1. a-Ti0.72Al0.28O1.86: ML-r²SCAN (remark: a learned potential made the glass) static dielectric constant 23.1
2. HfMo3C4 (Pm, No. 6), (11-1) facet: ML-r²SCAN surface energy 2.36 J/m²
3. TiAl(101) on BaF2(111) (fluorite structure): ML-r2SCAN+rVV10 with HSE06 band edges electron barrier 2.25 eV
4. Ba2Ca3Pd5Rh2 (P4/mmm, No. 123): ML-r²SCAN bulk modulus 66 GPa
5. Gd2As2O7 (Fd-3m, No. 227), (331) facet: ML-r²SCAN surface energy 0.38 J/m²
6. YZn12/BeTe(001) Schottky junction: ML-r²SCAN interface energy 0.47 J/m²
7. InVO4(001) with a BaZrO3(110) overlayer: ML-r2SCAN+rVV10 with HSE06 band edges valence offset (film less substrate) 0.87 eV
8. PtS (Pnma), Sb on Pt's site: ML-r2SCAN+rVV10 with HSE06 band edges (remark: further charges may be stable) transition level above valence band (+1/0) 1.25 eV
9. Cs4AgAuCl6 (P21, No. 4): ML-HSE estimated band gap 4.37 eV
10. a-Al0.92Ta0.08O1.58: ML-r²SCAN (remark: a learned potential made the glass) static dielectric constant 9.4
11. In0.4375Ga0.5625As0.0625P0.9375/GaP0.875As0.125 interface, strained to GaAs (110): ML-HSE06 + SOC (remark: this method failed a lab check) electron barrier from the first layer into the second -0.02 eV
12. CuGaS2(101) with a NaI(100) overlayer: ML-r2SCAN+rVV10 with HSE06 band edges valence offset (film less substrate) -1.19 eV
13. hexagonal MoTe2(0001) with a ZnSe(110) overlayer, fit 2: ML-r2SCAN+rVV10 with HSE06 band edges valence offset (film less substrate) -1.01 eV
14. Sc0.8Zr0.2O0.97N0.42/GaN heterojunction: ML-r2SCAN with hybrid band edges (remark: a learned potential made the glass; this method failed a lab check) electron barrier 0.99 eV
15. HfO2 covered by largely disordered NiZr: ML-r²SCAN (remark: a learned potential made the glass; this method failed a lab check) effective work function 3.61 eV
16. K2NaScBr6 (P21/c): ML-r2SCAN+rVV10 electron effective mass 12.3 electron masses
17. BeSiB2N4 (Pc, No. 7), (010) facet: ML-r²SCAN ionization energy 6.22 eV
18. TaN/ZnSe(110) Schottky junction: ML-r2SCAN with HSE06 band edges (remark: this method failed a lab check) electron barrier 0.94 eV
19. Pt5Nb5Mo2 (C2/m, No. 12): ML-r²SCAN plasma frequency 3.50 eV
20. Ti2Cu3/4H-SiC(0001) Schottky junction: ML-r2SCAN with HSE06 band edges (remark: this method failed a lab check) electron barrier 1.22 eV
21. P3221 SiO2(10-10) on I-42d AgGaSe2(110): ML-r2SCAN+rVV10 with HSE06 band edges valence offset (film less substrate) -3.25 eV
22. a-La0.52P0.37Ge0.11O1.925: ML-r2SCAN+rVV10 (remark: a learned potential made the glass) Young's modulus 66 GPa
23. SrMgP3O2N5 (P21/c, No. 14), substitutional S on the O site, optimal growth conditions for forming the defect: ML-r2SCAN with HSE06 band edges (remark: further charges may be stable) formation energy with Fermi level in mid gap 1.80 eV
24. InAs/In0.1875Ga0.8125As0.9375Sb0.0625 interface, strained to AlP (001): ML-HSE06 + SOC (remark: this method failed a lab check) hole barrier from the first layer into the second 0.15 eV
25. monolayer ZrS3/Ta(100): ML-r2SCAN+rVV10 with HSE06 band edges (remark: this method failed a lab check) electron barrier -0.05 eV
26. Al14Si3Pt3Au2N3 (P-1): ML-r²SCAN mean linear thermal expansion at 300 K 8.2 ppm/K
27. Ag2HfTeO6 (R3, No. 146), vacancy on the Te sublattice, optimal growth conditions for forming the defect: ML-r2SCAN with HSE06 band edges (remark: further charges may be stable) formation energy with Fermi level in mid gap 6.71 eV
28. AgMg(110) on a zabuyelite-structured Li2CO3(001) substrate: ML-r2SCAN+rVV10 with HSE06 band edges electron barrier 2.59 eV
29. BaO(100) with a SiC(100) [F-43m] overlayer: ML-r2SCAN+rVV10 with HSE06 band edges valence offset (film less substrate) 0.60 eV
30. a-SiZrOxNy (Si:Zr = 79:21, O:N = 71:29): ML-r²SCAN (remark: a learned potential made the glass) static dielectric constant 7.8
31. Mg6Cd3CoHg6Te15S (I-4, No. 82), T/K = 300: ML-r2SCAN+rVV10 isotopically pure lattice thermal conductivity 0.84 W/(m K)
32. YNiAl (P-62m, No. 189): ML-r²SCAN plasma frequency 3.96 eV